Si₂B₃O₆N (space group R32, No. 155), interstitial B by ML-r2SCAN with HSE06 band edges (remark: further charges may be stable) → (1+/0) charge transition level above the VBM 3.15 eV
NaLiPdF4 (space group P1), Pd vacancy by ML-HSE06 hybrid DFT (remark: further charges may be stable) → (1+/0) charge transition level above the VBM 0.21 eV
LaAgO3 (space group Pnma), O vacancy by ML-HSE06 hybrid DFT (remark: further charges may be stable) → (1+/0) charge transition level above the VBM 1.01 eV
BaSiN₂ (space group Cmce, No. 64), Gd dopant on a Ba site by ML-r2SCAN with HSE06 band edges (remark: further charges may be stable; 4f levels left out) → (1+/0) charge transition level above the VBM 3.26 eV
rubidium barium chromium hydride RbBaCrH₆ (space group F4̄3m, No. 216), interstitial Rb by ML-HSE06 hybrid DFT (remark: further charges may be stable) → (1+/0) charge transition level above the VBM 4.15 eV
lutetium niobium oxide LuNbO₄ (space group P2/c, No. 13), Nb on the Lu site by ML-DD-RSH-CAM (remark: further charges may be stable) → (1+/0) charge transition level above the VBM 4.56 eV
copper vanadium telluride Cu₃VTe₄ (space group P4̄3m, No. 215), H at an interstitial site by ML-r2SCAN+rVV10 with HSE06 band edges (remark: further charges may be stable) → (1+/0) charge transition level above the VBM 0.37 eV
GaNaSiO₄ (space group Pna2₁, No. 33), vacancy on the Na sublattice by ML-r2SCAN with HSE06 band edges (remark: further charges may be stable) → (1+/0) charge transition level above the VBM 0.48 eV
chalcopyrite-type CuPN₂, vanadium dopant on a Cu site by ML-HSE06 hybrid DFT (remark: further charges may be stable) → (1+/0) charge transition level above the VBM 2.60 eV
cadmium beryllium sulfide CdBeS₂ (space group Pna2₁, No. 33), S on the Cd site by ML-HSE06 hybrid DFT (remark: further charges may be stable) → (1+/0) charge transition level above the VBM 0.86 eV
Sr3Ge4P6 (space group P21/m), O on P's site by ML-r2SCAN+rVV10 with HSE06 band edges (remark: further charges may be stable) → (1+/0) charge transition level above the VBM 0.70 eV
lanthanum yttrium aluminum oxide LaYAl₂O₆ (space group Pmc2₁, No. 26), H at an interstitial site by ML-r2SCAN with HSE06 band edges (remark: further charges may be stable) → (1+/0) charge transition level above the VBM 4.48 eV